Surrogate-model predictions

formula; space group; case; theory; remark; result
HfZrO4; -; Te in interstitial configuration in charge state +6, ordered ferroelectric; estimated r2SCAN; -; migration barrier 2.75 eV
monoclinic HfO2; P21/c; Cu_i-Ni_i pair; ML-predicted HSE06; -; complex binding energy, Cu_i(-1) + Ni_i(0) → Cu_i–Ni_i(-1) 0.7 eV
ZnO; P63mc; Mo_i with charge +6, wurtzite; ML-estimated HSE06; -; migration barrier 1.91 eV
rutile tin(IV) oxide; #136; complex of carbon replacing oxygen and the vanadium interstitial; estimated HSE06; -; complex binding energy for neutral defects (energy released on pairing) 2.56 eV
silicon-I; -; vanadium interstitial complexed with the chromium interstitial; ML-predicted HSE06 hybrid DFT; -; E_b (Crᵢ⁰ + vanadiumᵢ⁰ → (Crᵢ-vanadiumᵢ)⁰, > 0 is attractive) 1.11 eV
4H-SiC; -; nearest-neighbor pair of a chlorine atom occupying a carbon site and aluminum replacing a silicon atom; estimated HSE06; -; reaction energy gain for Al_Si(-1) + Cl_C(+2) → Al_Si–Cl_C(+1) 1.66 eV
monoclinic zirconia; P21/c; complex of a W dopant on a Zr site and interstitial vanadium; estimated HSE06; shallow levels aren't counted; transition level above valence band (+4/+3) 2.4 eV
wurtzite AlN; P63mc; Li_Al-Sr_Al pair; ML-predicted HSE06; -; complex binding energy, Li_Al(-1) + Sr_Al(0) → Li_Al–Sr_Al(-1) 0.97 eV
wurtzite GaN; -; C on N's site next to Zr on Ga's site; surrogate HSE06; -; binding energy (positive if they attract) (between neutral defects) 2.91 eV
zinc-blende InP; -; Ti_In substitution beside Ni at an In site; ML-HSE06; -; stabilization energy of the pair in Ni_In(0) + Ti_In(+1) → Ni_In–Ti_In(+1) 0.01 eV
bixbyite Y2O3; -; V_Y vacancy beside Se in place of one O atom; surrogate HSE06; -; binding energy of the -1 complex 3.95 eV
α-quartz GeO2; -; substitutional Mg on the Ge sublattice beside Ca at a Ge site; surrogate HSE06; shallow levels aren't counted; -2/-3 thermodynamic level (from VBM) 4.34 eV
α-quartz SiO2; -; Al on Si's site next to interstitial Be; ML-HSE06; -; energy lowering upon pairing, Al_Si(-1) + Be_i(+2) → Al_Si–Be_i(+1) 2.89 eV
diamond; -; interstitial Cl atom and a vacancy left by a missing C atom side by side; estimated HSE06; shallow levels aren't counted; ε(-1/-2) above the valence band maximum 5.29 eV
theta-Al2O3; C2/m; complex of a Ca atom occupying an Al site and Ga at an Al site; ML-estimated HSE06; shallow levels aren't counted; E(+1/0) − E_VBM 0.42 eV
A-La2O3; -; Be_La-Cr_i pair; ML-estimated HSE06; shallow levels aren't counted; E_C − ε(+3/+2) 3.42 eV
zinc-blende SiGe; F-43m; Ga on Ge's site next to interstitial vanadium (V, which isn't a vacancy), an ordered alloy; surrogate HSE06; -; binding energy (positive if they attract) (Ga_Ge(-1) + vanadium_i(+2) → Ga_Ge–vanadium_i(+1)) 0.91 eV
beta-Ga2O3; C2/m; Re on Ga's site next to interstitial Li; estimated HSE06; shallow levels aren't counted; ε(+3/+2) referenced to the valence band edge 2.13 eV
cubic BAs; -; Cu on B's site next to Si on B's site; ML-HSE06; -; binding energy in the neutral charge state 1.91 eV
zinc-blende ZnS; F-43m; N at an interstitial site adjacent to the N interstitial; ML-predicted HSE06; -; binding energy (positive if they attract) (between neutral defects) 2.06 eV
bixbyite In2O3; -; extra K atom between lattice sites next to Ga at a site normally held by In; estimated HSE06; -; binding energy (positive if they attract) (Ga_In(0) + K_i(+1) → Ga_In–K_i(+1)) 0.26 eV
zinc-blende ZnSe; -; mobile interstitial Fe with charge 0; ML-predicted r2SCAN; -; hopping barrier for long-range diffusion 0.53 eV
Si2N2O; Cmc21; B on Si's site next to Cl on N's site; ML-estimated HSE06; -; binding energy for B_Si(-1) + Cl_N(0) → B_Si–Cl_N(-1) 1.05 eV
CaF2; -; -2 state of vacancy-assisted Zr on Ca sites (with V_Ca), fluorite-type; ML-r2SCAN; -; rate-limiting migration barrier 2.36 eV
rock-salt MgO; -; nearest-neighbor pair of an O atom at an interstitial site and C on the Mg site; ML-HSE06; shallow levels aren't counted; 0/-2 thermodynamic level (from VBM) 4.85 eV
diamond-cubic Ge; Fd-3m; vacant Ge site beside Zn replacing a Ge atom; surrogate HSE06; shallow levels aren't counted; transition level for -2/-3 relative to the VBM 0.64 eV
Cu2O; Pn-3m; Ta_i(+4), cuprite; ML-estimated r2SCAN; -; kinetic barrier to long-range diffusion 0.94 eV
h-BN; P63/mmc; 1NN complex of one La atom in place of a host B atom with O substituting for N; ML-estimated HSE06; -; binding energy associated with La_B(0) + O_N(0) → La_B–O_N(0) 3.26 eV
fluorite CeO2; -; Lu occupying one Ce site adjacent to Se occupying one O site; estimated HSE06; -; energy lowering upon pairing, Lu_Ce(-1) + Se_O(0) → Lu_Ce–Se_O(-1) 0.47 eV
crystalline InGaZnO4, with Ga and Zn ordered in rows; -; La_In-Na_In pair; surrogate HSE06; shallow levels aren't counted; E(0/-1) − E_VBM 0.67 eV
Co; P63/mmc; As_Co bound to a nearest-neighbour Co vacancy, hcp; ML-estimated r2SCAN; -; migration barrier 0.78 eV